Machine-learning estimates, not calculations

{"formula": "polar orthorhombic HfO2", "case": "nearest-neighbour pair of one P atom in place of a host Hf atom and Cr at an interstitial site", "xc": "ML-HSE06", "remark": "shallow levels aren't counted", "-4/-5 level relative to the VBM [eV]": 5.82}
{"formula": "fluorite CaF2", "case": "Ge_Ca-P_F complex", "xc": "surrogate HSE06", "remark": "shallow levels aren't counted", "-2/-4 ionization level above the VBM [eV]": 8.71}
{"formula": "β-Si3N4", "case": "one Li atom in place of a host Si atom immediately neighbouring substitutional B on the Si site", "xc": "ML-HSE06", "remark": "shallow levels aren't counted", "transition level above valence band (-3/-4) [eV]": 3.57}
{"formula": "sinoite (Si2N2O)", "case": "Ga_N-I_N complex", "xc": "estimated HSE06", "remark": "shallow levels aren't counted", "transition level above valence band (+2/+1) [eV]": 2.81}
{"formula": "monoclinic ZrO2", "case": "Ag_Zr-F_O complex", "xc": "ML-HSE06", "remark": "shallow levels aren't counted", "thermodynamic charge transition level (0/-1) from the valence band [eV]": 1.51}
{"formula": "diamond cubic Si", "sg": "Fd-3m", "case": "Na substituting for Si beside Ga substituting for Si", "xc": "ML-predicted HSE06", "remark": "shallow levels aren't counted", "location of ε(+1/0) above the valence band edge [eV]": 0.19}
{"formula": "4H-SiC", "case": "extra Fe atom between lattice sites and substitutional Mg on the Si site on neighbouring sites", "xc": "ML-estimated HSE06", "remark": "shallow levels aren't counted", "transition level above valence band (0/-1) [eV]": 1.55}
{"formula": "α-Al2O3", "sg": "R-3c", "case": "nearest-neighbor pair of interstitial sodium and carbon on the oxygen site", "xc": "ML-predicted HSE06", "remark": "shallow levels aren't counted", "transition level above valence band (+4/+3) [eV]": 1.81}